Surrogate-model predictions (not calculations):

* amorphous silver-tellurium (22 at.% Ag and 78 at.% Te): ML-r2SCAN+rVV10 (remark: a learned potential made the glass) modulus of elasticity in tension 28.9 GPa
* amorphous Sb54Ge23Ga23: ML-r2SCAN+rVV10 (remark: a learned potential made the glass) modulus of elasticity in tension 49.3 GPa
* a-La₂₇Sn₉.₉In₁.₁O₆₂: ML-r2SCAN+rVV10 (remark: a learned potential made the glass) modulus of elasticity in tension 86 GPa
* a-Al₂₂.₆Zr₁₀.₂Nb₃.₆O₆₃.₅: ML-r2SCAN+rVV10 (remark: a learned potential made the glass) modulus of elasticity in tension 143 GPa